Surrogate-model predictions

1. GaN (P63mc), As on Ga moving with a neighbouring V_Ga in the -3 charge state, wurtzite: ML-r2SCAN kinetic barrier to long-range diffusion 2.5 eV
2. rutile SnO₂, vanadium hopping between interstitial positions, doubly positive: estimated HSE06 migration barrier 0.98 eV
3. HfO2 (Pca21), In migration by the vacancy mechanism, polar orthorhombic, on Hf's site, paired with a vacancy of Hf, charge -5: ML-r2SCAN migration energy 2.35 eV
4. Cu2O (Pn-3m), interstitial Al atoms in the +3 charge state, cuprite: ML-predicted r2SCAN migration barrier 0.73 eV
5. CoSi2, Se substituting Co and migrating via a Co vacancy, fluorite-type: estimated r2SCAN energy barrier for diffusion (excluding formation) 3.18 eV
6. ZnO (P63mc), interstitial Pt atoms [+2], wurtzite: ML-r2SCAN energy barrier for diffusion (excluding formation) 1.35 eV
7. Al2O3 (C2/m), Mo_int, q = +4, θ-phase: ML-estimated r2SCAN migration barrier 1.6 eV
8. TiO2, 0 state of the Ge interstitial, rutile: ML-predicted r2SCAN migration barrier 0.73 eV
9. In2O3 (Ia-3), mobile interstitial Pt, q = +4, bixbyite: ML-estimated r2SCAN energy barrier for diffusion (excluding formation) 1.83 eV
10. ZnS (F-43m), Sr on the Zn site paired with a Zn vacancy in the -2 charge state, zinc-blende: ML-HSE06 activation energy for migration 1.83 eV
11. ZrO2, As atom at an interstitial site carrying total charge +1, tetragonal: surrogate HSE06 kinetic barrier to long-range diffusion 1.38 eV
12. ZrSiO4 (I41/amd), Ta interstitial carrying total charge +3, zircon-type: ML-HSE06 migration energy 0.67 eV
13. rhombohedral LAO (R-3c), interstitial vanadium diffusion, triply positive: ML-predicted HSE06 migration barrier 1.79 eV
14. Y2O3 (Ia-3), +1 state of Lu(i), bixbyite: surrogate r2SCAN migration barrier 1.89 eV
15. GeO2, In(i) carrying total charge +1, rutile: surrogate r2SCAN hopping barrier for long-range diffusion 0.57 eV
16. LiTaO3 (R3c), Br(i) with charge +1, rhombohedral: ML-predicted r2SCAN activation energy for migration 1.04 eV
17. Ga2O3 (C2/m), mobile interstitial N [-1], β-phase: ML-estimated r2SCAN migration barrier 1.31 eV
18. silicon, interstitial Cl atom with charge -1: ML-predicted r2SCAN diffusion barrier 1.14 eV
19. ZnSe, -2 state of vacancy-mediated Zr_Zn (V_Zn partner), zinc-blende: ML-estimated r2SCAN energy barrier for diffusion (excluding formation) 1.68 eV
20. AlAs (F-43m), migration of interstitial Cd, zinc-blende, charge +2: ML-estimated HSE06 migration enthalpy 0.63 eV
21. SiO2 (P3221), interstitial Pd diffusion, α-quartz, charge +2: estimated HSE06 long-range migration barrier 0.4 eV
22. BN, Re(i) in the +3 charge state, zinc-blende: ML-r2SCAN migration barrier 2.66 eV
23. Si2N2O (Cmc21), Se(N) diffusing via V(N) in charge state +2, orthorhombic: estimated r2SCAN diffusion barrier 4.33 eV
24. HfZrO4, Cr atom at an interstitial site [+3], ordered ferroelectric: estimated r2SCAN migration energy 2.65 eV
25. bixbyite Sc2O3, interstitial Mn atoms with charge +2: ML-predicted r2SCAN hopping barrier for long-range diffusion 1.09 eV
26. SiC, vacancy-mediated Mo_C (V_C partner) carrying total charge 0, 4H: ML-estimated r2SCAN migration barrier 4.91 eV
27. SnO (P4/nmm), vacancy-assisted C on O sites (with V_O) in charge state 0, tetragonal: ML-predicted r2SCAN activation energy for migration 1.93 eV
28. MgO (Fm-3m), interstitial As atom carrying total charge +5, rock-salt: ML-r2SCAN migration energy 3.25 eV
29. AlN (P63mc), vanadium migration by the interstitial mechanism, wurtzite, charge 0: estimated r2SCAN migration barrier 2.05 eV
30. Ge, Br in interstitial configuration, q = -1, diamond-cubic: ML-estimated HSE06 hopping barrier for long-range diffusion 1.23 eV
31. GaP (F-43m), Au migration by the interstitial mechanism, zinc-blende, charge -1: ML-estimated r2SCAN migration energy 0.73 eV
32. fcc Pt, As_Pt + V_Pt complex: estimated r2SCAN energy barrier for diffusion (excluding formation) 0.86 eV